Machine-learning estimates, not calculations

* LuRh$_2$(110) (Fd$\bar{3}$m)/NbN(10$\bar{1}$0) (P$\bar{6}$m2) junction: ML-estimated r2SCAN+rVV10 work of separation 3.03 J/m²
* Cr$_5$B$_3$(112) (I4/mcm)/LaCuO$_2$(01$\bar{1}$2) (R$\bar{3}$m) junction: ML-estimated r2SCAN+rVV10 (remark: this method failed a lab check: work of separation) work of separation 2.56 J/m²
* Pt(100) (Fm$\bar{3}$m)/YP(100) (Fm$\bar{3}$m) junction: ML-estimated r2SCAN+rVV10 work of separation 3.33 J/m²
* Sr$_2$NBr(10$\bar{1}$1) (R$\bar{3}$m)/Bi$_2$O$_2$S(021) (Pnnm) junction: ML-estimated r2SCAN+rVV10 work of separation 0.97 J/m²
* NbN(100) (Fm$\bar{3}$m)/B(01$\bar{1}$2) (R$\bar{3}$m) junction: ML-estimated r2SCAN+rVV10 (remark: this method failed a lab check: work of separation) work of separation 2.62 J/m²
* MoC(11$\bar{2}$0) (P$\bar{6}$m2)/NaNO$_3$(0001) (R$\bar{3}$c) junction: ML-estimated r2SCAN+rVV10 (remark: this method failed a lab check: work of separation) work of separation 1.94 J/m²
* P6/mmm NbAu2(10-11) on Cmcm Pd3Te2(010): ML-estimated r2SCAN+rVV10 work of separation 2.49 J/m²
* WC(11$\bar{2}$0) (P$\bar{6}$m2)/K$_2$SO$_4$(001) (Pnma) junction: ML-estimated r2SCAN+rVV10 (remark: this method failed a lab check: work of separation) work of separation 0.57 J/m²
* P63/mmc Be(10-10) on Fm-3m LaSe(100): ML-estimated r2SCAN+rVV10 work of separation 1.62 J/m²
* PtTe(0001) (R$\bar{3}$m)/NbN(10$\bar{1}$1) (P$\bar{6}$m2) junction: ML-estimated r2SCAN+rVV10 work of separation 2.11 J/m²
* Ti$_5$Si$_4$(100) (P4$_1$2$_1$2)/Zr(10$\bar{1}$1) (P6$_3$/mmc) junction: ML-estimated r2SCAN+rVV10 work of separation 4.17 J/m²
* Al(001)–rutile-type OsO$_2$(101) interface: ML-estimated r2SCAN+rVV10 (remark: this method has passed no lab check, and failed one on pairs that react) work of separation 3.6 J/m²
* SrTl(111) (Pm$\bar{3}$m)/SiC$_2$N$_4$(100) (Pn$\bar{3}$m) junction: ML-estimated r2SCAN+rVV10 (remark: this method failed a lab check: work of separation) work of separation 1.88 J/m²
* P21/c SrNb2O6(010) on R3c BiFeO3(11-20): ML-estimated r2SCAN+rVV10 work of separation 1.66 J/m²
* R-3m SrCN2(01-12) on I-42d MgGeP2(001): ML-estimated r2SCAN+rVV10 work of separation 0.73 J/m²
* TaB(111) (Cmcm)/NbC(100) (Fm$\bar{3}$m) junction: ML-estimated r2SCAN+rVV10 work of separation 3.14 J/m²
* DyH$_2$(111) (Fm$\bar{3}$m)/ZrO$_2$(110) (P2$_1$/c) junction: ML-estimated r2SCAN+rVV10 (remark: this method failed a lab check: work of separation) work of separation 1.5 J/m²
* I4/mcm Hf2Ge(112) on R-3m TlBiTe2(0001): ML-estimated r2SCAN+rVV10 (remark: this method failed a lab check: work of separation) work of separation 1.44 J/m²
* Ni$_3$Sn$_4$(20$\bar{1}$) (C2/m)/NbAs$_2$(001) (C2/m) junction: ML-estimated r2SCAN+rVV10 work of separation 2.29 J/m²
* R-3m Ti5Al2C3(0001) on Im-3m Mo(110): ML-estimated r2SCAN+rVV10 work of separation 4.74 J/m²
* BaZrO$_3$(100) (Pm$\bar{3}$m)/GeTe(111) (Fm$\bar{3}$m) junction: ML-estimated r2SCAN+rVV10 work of separation 0.76 J/m²
* Sr(111)–rock salt-type BaO(110) interface: ML-estimated r2SCAN+rVV10 (remark: this method failed a lab check: a work of adhesion's change between two substrates) work of separation 0.88 J/m²
* ZnP$_2$(001) (P4$_3$2$_1$2)/InF$_3$(10$\bar{1}$4) (R$\bar{3}$c) junction: ML-estimated r2SCAN+rVV10 work of separation 1.04 J/m²
* YSb(100) (Fm$\bar{3}$m)/Li(100) (Im$\bar{3}$m) junction: ML-estimated r2SCAN+rVV10 work of separation 1 J/m²